Estimated by a model fitted to DFT

MoN(11-20)/LaPt2(111) / estimated r²SCAN+rVV10 / work of separation per unit area: 3.39 J m⁻²
Fd-3m PrMg2(110) on Fm-3m ThP(100) / estimated r²SCAN+rVV10 / work of separation per unit area: 1.63 J m⁻²
PdTe2(0001)/MgCl2(0001) / estimated r²SCAN+rVV10 (remark: this method failed a lab check: work of separation) / work of separation per unit area: 0.17 J m⁻²
Cmcm Y3Ge4(001) on P43212 SiO2(100) / estimated r²SCAN+rVV10 (remark: this method failed a lab check: work of separation) / work of separation per unit area: 2.71 J m⁻²